Estimated by a model fitted to DFT

formula & symmetry & system & functional & remark & result \\
\hline
monoclinic HfO₂ & - & W on the Hf site neighboring C on the O site & ML-estimated HSE & - & association energy (> 0 is attractive) for C_O′′ + W_Hf• ⇌ (C_O-W_Hf)′ 2 eV \\
wurtzite GaN & - & Mn on the Ga site neighboring Fe on the Ga site & ML-predicted HSE & - & association energy (> 0 is attractive) for Fe_Ga× + Mn_Ga•• ⇌ (Fe_Ga-Mn_Ga)•• 0.06 eV \\
4H-SiC & - & N on the C site neighboring Cl on the C site & ML-predicted HSE & - & association energy (> 0 is attractive) for Cl_C••• + N_C• ⇌ (Cl_C-N_C)•••• -1.28 eV \\
zinc-blende GaP & - & migration of the F_P–V_P pair, 3+ charge state & estimated r²SCAN & - & migration barrier 2.44 eV \\
periclase (MgO) & - & interstitial Co neighboring Cu on the Mg site & ML-predicted HSE & shallow levels aren't counted & (+2/+1) charge transition level above the VBM 2.5 eV \\
alpha-Al2O3 & R-3c & Ba on Al's site next to Mg on Al's site & ML-predicted HSE & shallow levels aren't counted & (+1/0) charge transition level above the VBM 0.88 eV \\
zinc-blende InP & F4̄3m, cubic & interstitial Cl neighboring Zn on the In site & ML-HSE & shallow levels aren't counted & (0/-2) charge transition level above the VBM 1.27 eV \\
beta-Ga2O3 & C2/m & Cu on Ga's site next to interstitial Be & surrogate HSE & - & association energy (> 0 is attractive) for neutral defects 6.25 eV \\
diamond-cubic C & - & migration of the Cr_C–V_C pair, 1+ charge state & ML-r²SCAN & - & migration barrier 7.77 eV \\
InGaZnO₄ (indium gallium zinc oxide) & P2/m, monoclinic & Be on the Zn site neighboring Be on the Ga site, compositionally ordered alloy & surrogate HSE & - & association energy (> 0 is attractive) for Fermi level in the middle of the gap -0.01 eV \\
zincite (ZnO) & - & O vacancy neighboring Ag on the Zn site & estimated HSE & - & association energy (> 0 is attractive) for Ag_Zn′ + V_O•• ⇌ (Ag_Zn-V_O)• 1.71 eV \\
HfZrO₄ (hafnium zirconium oxide) & Pc, monoclinic & interstitial Cu neighboring N on the O site, compositionally ordered alloy & estimated HSE & shallow levels aren't counted & (0/-2) charge transition level above the VBM 5.02 eV \\
diamond-cubic Si & - & migration of the Zr_Si–V_Si pair, 2+ charge state & ML-HSE & - & migration barrier 2.18 eV \\
zinc-blende SiGe & F-43m & interstitial Na next to interstitial O, an ordered alloy & ML-predicted HSE & - & association energy (> 0 is attractive) for Fermi level in the middle of the gap 0.33 eV \\
ceria (CeO₂) & - & interstitial F neighboring Zn on the Ce site & ML-predicted HSE & - & association energy (> 0 is attractive) for Zn_Ce′ + Fᵢ× ⇌ (Zn_Ce-Fᵢ)′ 1.34 eV \\
quartz (SiO₂) & P3₂21, trigonal & interstitial H neighboring Re on the Si site & ML-HSE & - & association energy (> 0 is attractive) for Re_Si′ + Hᵢ′ ⇌ (Re_Si-Hᵢ)′′ 0.06 eV \\
hexagonal BN & - & interstitial vanadium neighboring interstitial Ni & ML-predicted HSE & - & association energy (> 0 is attractive) for neutral defects 2.17 eV \\
La2O3 & P-3m1 & vanadium migration by the interstitial mechanism, hexagonal, charge 0 & ML-predicted r²SCAN & - & migration barrier 1.21 eV \\
fluorite-type CaF₂ & - & Sbᵢ diffusion, 1+ charge state & ML-estimated r²SCAN & - & migration barrier 1.15 eV \\
w-AlN & - & Al self-interstitial neighboring Be on the Al site & ML-HSE & - & association energy (> 0 is attractive) for Fermi level at the valence band maximum 2.79 eV \\
diamond-cubic Ge & Fd-3m & P on Ge's site next to Te on Ge's site & estimated HSE & shallow levels aren't counted & (+2/+1) charge transition level above the VBM 0.15 eV \\
LaAlO3 & R-3c & Ge migration by the interstitial mechanism, rhombohedral, charge +4 & ML-estimated HSE & - & migration barrier 1.74 eV \\
Au & Fm-3m & Sr migration by the vacancy mechanism, fcc, on Au's site, paired with a vacancy of Au & ML-estimated r²SCAN & - & migration barrier 1.4 eV \\
rutile SnO₂ & P4₂/mnm, tetragonal & Zn on the Sn site neighboring Ge on the Sn site & estimated HSE & - & association energy (> 0 is attractive) for neutral defects 0.4 eV \\